Machine-learning estimates, not calculations

Crystal; Theory; Remark; Work of separation [J/m²]
tetragonal Hf3Ge2(111) on a hexagonal GaN(10-10) substrate; ML-estimated r²SCAN+rVV10; this method failed a lab check: work of separation; 3